Surrogate-model predictions for possibly hypothetical materials (not calculations):

Calculations on Cs6AsPSe8 (Cc) with ML-r²SCAN+rVV10 yield an electron effective mass m* of 2.24 m₀. With ML-DFT (r2SCAN), we obtain for LiHfPdAl (F-43m) an electron effective mass m* of 0.92 m₀. With ML-DFT (r2SCAN), we obtain for Sc11O15N (P1) an electron effective mass m* of 2.58 m₀. With ML-DFT (r2SCAN), we obtain for Ba3In2SeO9 (Immm) an electron effective mass m* of 0.239 m₀. Calculations on ZnGeP2Se7 (P21) with ML-DFT (r2SCAN) yield an electron effective mass m* of 0.83 m₀. Calculations on HgZn3(CN2)4 (I-42m) with ML-DFT (r2SCAN) yield an electron effective mass m* of 0.67 m₀. With ML-r²SCAN+U+rVV10, we obtain for MnNpI6 (P63mc) an electron effective mass m* of 11.6 m₀. With ML-r²SCAN+rVV10, we obtain for RbKPdS2 (Imm2) an electron effective mass m* of 0.91 m₀.